Properties predicted by machine learning for known or invented materials.

- MoHf$_{7}$S$_{8}$O$_{8}$ (Pna2$_{1}$, orthorhombic), oxygen monovacancy: ML-HSE06 hybrid DFT (remark: further charges may be stable) E(0/−1) - E$_{VBM}$ 1.8 eV
- amorphous AlAsTeSe (atomic ratio Al:As:Te:Se = 35:21:10:34): ML-r²SCAN+rVV10 (remark: a learned potential made the glass) ρ 4.2 g/cm3
- β-AlGaO$_{3}$–β-In$_{0.25}$Ga$_{1.75}$O$_{3}$ heterointerface, (001) orientation, at the in-plane lattice constant of β-Al$_{2}$O$_{3}$: an ML model of a dielectric-dependent hybrid with spin–orbit coupling (remark: this method failed a lab check) conduction band offset E$_{c}$(β-In$_{0.25}$Ga$_{1.75}$O$_{3}$) − E$_{c}$(β-AlGaO$_{3}$) -1.3 eV
- In$_{2}$(HPO$_{3}$)$_{3}$ (indium phosphite) (P6$_{3}$/m, hexagonal): ML-r2SCAN meta-GGA effective mass of a hole (m*$_{h}$) 10 m₀
- zirconium nickel phosphide (ZrNiP) (Pnma, orthorhombic): ML-r2SCAN meta-GGA plasma energy 2.7 eV
- cesium potassium aluminum hydride (Cs$_{2}$KAlH$_{6}$) (Fm-3m, cubic): ML-r²SCAN+rVV10 effective mass of a hole (m*$_{h}$) 1.3 m₀
- MgZnSi$_{3}$Ni$_{3}$(01-15) slab (R-3m, rhombohedral): ML-r2SCAN meta-GGA work function 4.4 eV
- cubic GaP(110)/cubic Y$_{3}$Al$_{5}$O$_{12}$(110) interface: ML-r²SCAN+rVV10 with HSE06 band edges valence band offset E$_{v}$(GaP) − E$_{v}$(Y$_{3}$Al$_{5}$O$_{12}$) 3.1 eV
- WNiSb (P-62m): ML-GGA-PBEsol bulk elastic modulus 186 GPa
- Al (P63/mmc), dilute Hf solute: ML-r2SCAN meta-GGA heat of solution with respect to the pure elemental solute -1.0 eV
- RhIr$_{2}$ intermetallic (Cmcm, orthorhombic), (010) slab: ML-r²SCAN+rVV10 work function 5.3 eV
- amorphous Y–Zr–Ta–O (25.6 at.% Y, 8.1 at.% Zr, 3.3 at.% Ta and 63 at.% O): ML-r²SCAN+rVV10 (remark: a learned potential made the glass) E-modulus 119 GPa